Estimates for ideal, clean interfaces

- Fdd2 Y3Ge5(010) on P4/mmm FePt(001): surrogate r2SCAN+rVV10 interfacial work of separation 3.35 J m⁻²